The numbers that follow are not calculations or measurements: all are machine-learned estimates of what the specified method would give. Some random noise has been added.

Evaluating the interfacial segregation energy for Mg on a host lattice site at the interface between Al₂Mg₂O₅ and Si(100) (remark: an idealized interface; a learned potential made the glass) with estimated r2SCAN gives -1.1 eV.
Applied to an interstitial Pd atom at the interface of YCu₂ on Si(111) (remark: an idealized interface), estimated r2SCAN gives the best-site segregation energy (interface minus semiconductor interior) as -2.0 eV.
What does estimated r2SCAN give for the interface segregation energy (lowest-energy interface site minus semiconductor bulk site) of one vanadium atom in an interstitial position at the interface between ScNi₂Ga (relaxed from COD 1523490) and Si(111) (remark: an idealized interface)? -1.9 eV.
Applied to the Na_i defect at the interface of Si(100) with an overlayer of NiZn (remark: an idealized interface), estimated r2SCAN gives the interfacial segregation energy as -1.95 eV.
With the estimated r2SCAN functional, the segregation energy per atom (most stable interface position minus a position inside the semiconductor) for interstitial Na placed at the Ti₅Sn₃-on-Si(100) interface (remark: an idealized interface) works out to -1.33 eV.
Using estimated r2SCAN, we find that the bulk-to-interface transfer energy (dopant energy at the best interface site minus that in the semiconductor) for Te occupying one Si site in the interfacial region of TiCu₂Al/Si(111) (remark: an idealized interface) is about -1.89 eV.
Estimated interfacial segregation energy (energy at the preferred interface site, taking the semiconductor interior as zero) for the Ni interstitial at the interface that Si(110) forms with Lu (remark: an idealized interface) (estimated r2SCAN): -1.6 eV.
For an interstitial F atom at the interface that Si(100) forms with CaAl₂ (remark: an idealized interface), the segregation energy (best interface site versus semiconductor bulk, negative values favour pile-up) expected from estimated r2SCAN is -3.27 eV.
When one Pd atom in an interstitial position at the interface of Si(100) with an overlayer of Ni₂B (remark: an idealized interface) is treated with estimated r2SCAN, the interface segregation energy is -1.72 eV.
For one Hf atom in an interstitial position at the junction of La₀.₆Al₀.₄O₁.₅ and Ge(100) (remark: an idealized interface; a learned potential made the glass), the estimated r2SCAN interface segregation energy is -6.08 eV.
The entry for a single Cu interstitial at the buried interface of Pt-covered Ge(110) (remark: an idealized interface) records the estimated r2SCAN dopant segregation energy (best interface site relative to the semiconductor interior, negative if the interface is preferred) as about -1.2 eV.
Here the segregation energy per atom (most stable interface position minus a position inside the semiconductor) for interstitial Fe at the interface between V₅Si₃ (relaxed from COD 1539602) and SiGe(110) (remark: an idealized interface) is given by estimated r2SCAN as -2.8 eV.
